Compound & Symmetry & System & Method & Surface energy γ [J m-2] \\
\hline
triclinic BiTlSi$_{2}$O$_{6}$(001) slab & P$\bar{1}$, no. 2 & - & ML-r²SCAN+U & 0.19 \\
Co7BeAl3 & R3m & (01-18) surface & ML-GGA-PBEsol & 2.52 \\